Properties predicted by machine learning for real and hypothetical materials.

glassy Hf0.83B0.17OxNy (N/(N+O) = 0.5) by ML-r²SCAN+rVV10 (remark: a learned potential made the glass) → ΔE_form -2.5 eV/atom
glassy S16Te26Zr58 by ML-r²SCAN+rVV10 (remark: a learned potential made the glass) → ΔE_form -0.9 eV/atom
amorphous Ga46In32Zn11Sn11 oxide by ML-r²SCAN+rVV10 (remark: a learned potential made the glass) → ΔE_form -1.9 eV/atom
amorphous Zr68La20Hf12 oxide by ML-r²SCAN+rVV10 (remark: a learned potential made the glass) → ΔE_form -3.7 eV/atom
glassy Ge12P22Se62Te4 by ML-r²SCAN+rVV10 (remark: a learned potential made the glass) → ΔE_form -0.1 eV/atom
amorphous Zr53Hf34N13 oxide by ML-r²SCAN+rVV10 (remark: a learned potential made the glass) → ΔE_form -3.5 eV/atom
glassy La0.79Al0.16Hf0.05O1.525 by ML-r²SCAN+rVV10 (remark: a learned potential made the glass) → ΔE_form -3.6 eV/atom
glassy Si0.47W0.35Y0.18OxNy (N/(N+O) = 0.24) by ML-r²SCAN+rVV10 (remark: a learned potential made the glass) → ΔE_form -2.4 eV/atom
amorphous Ca57Mg24Te19 oxide by ML-r²SCAN+rVV10 (remark: a learned potential made the glass) → ΔE_form -2.7 eV/atom
glassy As8S81Se11 by ML-r²SCAN+rVV10 (remark: a learned potential made the glass) → ΔE_form 0.1 eV/atom
glassy Ti0.52Te0.48O2 by ML-r²SCAN+rVV10 (remark: a learned potential made the glass) → ΔE_form -2.2 eV/atom
glassy Si0.65Ca0.24Ta0.11O1.815 by ML-r²SCAN+rVV10 (remark: a learned potential made the glass) → ΔE_form -3.1 eV/atom